Machine-learning estimates for possibly hypothetical materials

ML-hybrid DFT (HSE06) predicts that the point defect Sr_{Ag} in Ag2V4O11 (C2/m) (remark: further charges may be stable) has a (+/0) level relative to the valence band maximum of 1.9 eV. ML-r2SCAN+rVV10 gives amorphous niobium tin oxide (Sn/(Nb+Sn) = 0.19) (remark: a learned potential made the glass) an energy of formation from the elements of -2.7 eV atom⁻¹. ML-r2SCAN with HSE06's shift predicts that a-Fe–Sb–Se (34 at.% Fe, 13 at.% Sb and 53 at.% Se) (remark: a learned potential made the glass; this method failed a lab check) has a predicted E_Tauc of 1.7 eV. ML-PBEsol+SOC gives PtSe2 (P-3m1) a ρ(300 K) of 37 uOhm cm. ML-DFT (r2SCAN) predicts that a crystalline Os gate electrode on amorphous ZrO2 (remark: a learned potential made the glass) has a work of separation with slabs frozen at the interface geometry of 1.7 J m⁻². ML-r2SCAN+rVV10 with HSE06 band edges gives the Pt2Si(100) (I4/mmm)/Y2SiO5(10-1) (C2/c) interface (remark: this method failed a lab check) a barrier height ΦBn of 2.9 eV. ML-r2SCAN+rVV10 gives a-La-Si-O-N (cation ratio La:Si = 52:48, N/(N+O) = 0.18) (remark: a learned potential made the glass) an energy of formation from the elements of -3.1 eV atom⁻¹. an ML model of the study of a defect (r2SCAN+rVV10, against HSE06's band edges) gives F on S's site in Ag2CdSnSe2S2 (C2) (remark: further charges may be stable) a ΔEf of the defect at midgap under optimal growth conditions for its formation of 1.1 eV. ML-r2SCAN+rVV10 predicts that a Bi2MoO6(100) (Pca21)/MgTe2O5(001) (Pbcn) stack (remark: this method failed a lab check) has an ideal work of separation of 0.6 J m⁻². ML-DFT (r2SCAN) gives an AlSr gate electrode on amorphous Al2O3, interfacial oxygen 2 nm⁻² (remark: a learned potential made the glass; this method failed a lab check) an effective work function of 3.2 eV. ML-r2SCAN+rVV10 gives In9Sn3Se2 (P4/mmm) a shear modulus of 12 GPa. ML-r2SCAN with HSE06 band edges predicts that OsO2 deposited on AlN(10-10) (remark: this method failed a lab check) has a barrier height ΦBn of 3.4 eV. ML-r2SCAN+rVV10 predicts that the (100) face of Na2ZnSiO4 (Pc) has an E_surf of 0.9 J m⁻². ML-RPBE gives the (210) face of YAu3 (Pm-3m) a H adsorption energy (RPBE) of 0.1 eV. ML-DFT-PBEsol gives Y2Ru5B4 (Fmmm) a predicted energy band gap of 0.0 eV. ML-r2SCAN with HSE06 band edges predicts that ErSi deposited on InGaP2(110) (remark: this method failed a lab check; 4f levels left out) has a barrier height ΦBn of 0.7 eV. ML-DFT (r2SCAN) gives the (10-10) face of Y4CSe3 (P-6m2) a meta-GGA (r2SCAN) adsorption energy for *C of 2.2 eV. ML-r2SCAN+U predicts that the (111) surface of NiNb2O6 (C2/m) has an E_surf of 0.9 J m⁻². ML-DFT (r2SCAN) predicts that CsBe2Al7V2O18 (R-3m) (temperature: 300) has a κL (avg., isotopically pure, 300 K, r2SCAN-BTE) of 10 W/mK. ML-DFT (r2SCAN) gives AgAlO4 (I41/a) a B0 of 140 GPa. ML-DFT (r2SCAN) gives KLa24Cu7Sn8Se24 (Cmcm) a κL (avg., isotopically pure, 300 K, r2SCAN-BTE) of 2.2 W/mK. ML-RPBE gives the (100) surface of MnIr (Fm-3m) an adsorption energy of CO calculated with the RPBE functional of -1.8 eV. an ML model of a dielectric-dependent hybrid+SOC gives the interface of CaSnO3 with Sr0.5Ba0.5Sn0.75Ge0.25O3 on BaZr0.5Sn0.5O3(001) (remark: this method failed a lab check) a barrier height for electrons going from the first layer to the second layer of -1.2 eV. ML-GW (G0W0 from r2SCAN) predicts that Na3Hg2In3Te8 (P-4) has a predicted energy band gap of 1.8 eV. ML-DFT (r2SCAN) predicts that Ba3Nb9Ag4Bi2 (Pmma) has a formation energy from the elements of -0.1 eV atom⁻¹. ML-r2SCAN+rVV10 predicts that a Cr3C(001) (Pnma)/CuAlTe2(001) (I-42d) stack (remark: this method failed a lab check) has an ideal work of separation of 2.7 J m⁻². ML-DFT-PBEsol gives SrCa2Pd2Pt7 (R-3m) a B0 of 159 GPa. ML-RPBE predicts that the (201) face of Zn18Co3Si4Ir9 (P-4m2) has an adsorption energy of OH calculated with the RPBE functional of -0.4 eV. ML-r2SCAN+rVV10 predicts that HgMo2Te4 (P-6m2) (T = 300 K) has a phonon thermal conductivity of the isotopically pure crystal of 6 W/mK. ML-DFT (r2SCAN) gives Ba2CaIrPd4O14 (R-3m) a shear modulus of 40 GPa. ML-r2SCAN+rVV10 predicts that a-W–Ge–Te–S (10 at.% W, 18 at.% Ge, 67 at.% Te and 5 at.% S) (remark: a learned potential made the glass) has a modulus of elasticity of 22 GPa. ML-hybrid DFT (HSE06) gives the point defect Zn_{Ge} in wurtz-stannite Ag2CdGeS4 (remark: further charges may be stable) a (0/-) level relative to the valence band maximum of 0.5 eV.